Estimated by a model fitted to DFT

* P42/mnm CoGa3(001) on Fm-3m NiO(100): ML-predicted r²SCAN+rVV10 (remark: this method failed a lab check: work of separation) separation work 1.13 J/m^2
* LuPd(100) on top of Ba2ZnN2(101): ML-predicted r²SCAN+rVV10 (remark: this method failed a lab check: work of separation) separation work 0.94 J/m^2
* P63/mmc Mg(10-11) on I4/mmm Nd2O2Te(103): ML-predicted r²SCAN+rVV10 (remark: this method failed a lab check: work of separation) separation work 0.82 J/m^2
* ScGe(111) on top of LiPd(10-11): ML-predicted r²SCAN+rVV10 separation work 2.14 J/m^2
* Ca(111)–HfO2(100) (polar orthorhombic hafnia structure) interface: ML-predicted r²SCAN+rVV10 (remark: this method failed a lab check: a work of adhesion's change between two substrates) ideal work of separation (W_sep) 1.67 J/m^2
* Nb4AlC3(0001) on top of perovskite CaSnO3(100): ML-predicted r²SCAN+rVV10 (remark: this method failed a lab check: work of separation) separation work 3.38 J/m^2
* Be(0001) on top of Ba2ZnN2(110): ML-predicted r²SCAN+rVV10 (remark: this method failed a lab check: work of separation) separation work 0.96 J/m^2
* Sr3SnO(100) on top of Cu(111): ML-predicted r²SCAN+rVV10 separation work 1.72 J/m^2
* Sr(001)–PdCoO2(01−12) (delafossite structure) interface: ML-predicted r²SCAN+rVV10 (remark: this method has passed no lab check, and failed one on pairs that react) ideal work of separation (W_sep) 2.1 J/m^2
* MgH2(100) on top of SrTiO3(100): ML-predicted r²SCAN+rVV10 separation work 0.9 J/m^2
* Fm-3m VH2(111) on Fm-3m YB12(111): ML-predicted r²SCAN+rVV10 separation work 4.89 J/m^2
* TiSe(10-10) on top of AlInP2(100) [zincblende (110)]: ML-predicted r²SCAN+rVV10 (remark: this method failed a lab check: work of separation) separation work 0.61 J/m^2
* FeCo(110) on top of AlGaAs2(112) [zincblende (110)]: ML-predicted r²SCAN+rVV10 (remark: this method failed a lab check: work of separation) separation work 2.37 J/m^2
* NiCl2(0001) on top of Sr2NBr(0001): ML-predicted r²SCAN+rVV10 separation work 0.18 J/m^2
* MgCu2(111) on top of HgI2(001): ML-predicted r²SCAN+rVV10 (remark: this method failed a lab check: work of separation) separation work 1.32 J/m^2
* Au(111)–ZnWO4(010) (wolframite structure) interface: ML-predicted r²SCAN+rVV10 (remark: this method failed a lab check: a work of adhesion's change between two substrates) ideal work of separation (W_sep) 0.54 J/m^2